formula; space group; case; theory; result
cubic As₃MoS₁₆Sb₁₃; P4̄3n, no. 218; -; ML-r²SCAN; estimated E_gap 0.61 eV
orthorhombic Cs₂CuF₄; Cmce, no. 64; (110) slab; ML-r²SCAN; surface energy σ 0.25 J m⁻²